Surrogate-model predictions

monoclinic HfO2, Mg substituting for Hf paired with a Cr interstitial; ML-estimated HSE06 (remark: shallow levels aren't counted); (0/-1) level measured from the valence band maximum 3.45 eV
4H-SiC, Cl interstitial beside a vacant C site; ML-predicted HSE06 (remark: shallow levels aren't counted); transition level above valence band (+1/0) 1.9 eV
alpha-quartz GeO2 in P3121, Al_Ge-Co_i complex; ML-predicted HSE06 (remark: shallow levels aren't counted); +1/0 ionization level above the VBM 3.25 eV
InGaZnO4 in P2/m, Ba on Ga's site next to Si on In's site, an ordered alloy; estimated HSE06 (remark: shallow levels aren't counted); +2/+1 ionization level above the VBM 0.59 eV
BN in F-43m, Ta occupying one B site in the first coordination shell of Fe on the B sublattice; ML-HSE06 (remark: shallow levels aren't counted); location of ε(+1/0) above the valence band edge 3.66 eV
w-AlN, Ni_i defect and the B-on-Al substitution side by side; ML-predicted HSE06 (remark: shallow levels aren't counted); transition level above valence band (-1/-2) 5.59 eV
wurtzite GaN, vanadium in an interstitial position complexed with Zn incorporated on the Ga sublattice; estimated HSE06 (remark: shallow levels aren't counted); (+/2+) charge transition level above the VBM 1.89 eV
m-ZrO2, first-neighbour pair formed by the Si_Zr substitutional defect and a single Cu interstitial; ML-HSE06 (remark: shallow levels aren't counted); ε(+2/+1) − E_V 2.5 eV
β-Ga2O3 in C2/m, interstitial Li next to interstitial vanadium (V, which isn't a vacancy); estimated HSE06 (remark: shallow levels aren't counted); transition level above valence band (+3/+2) 2.77 eV
β-Si3N4 in P63/m, Mn_Si substitution next to P in place of one Si atom; ML-estimated HSE06 (remark: shallow levels aren't counted); ε(-3/-5) above the valence band maximum 5.64 eV